Surrogate-model predictions

[ML-HSE06] ZrSiO4 in I41/amd, Se-Y pair (Se_{O}–Y_{Si}) (remark: shallow levels aren't counted): transition level below conduction band (0/-1) = 4.14 eV
[surrogate HSE06] beta-Ga2O3 in C2/m, C on Ga's site next to interstitial Ga: binding energy (positive if they attract) (Fermi level at mid-gap) = 0.53 eV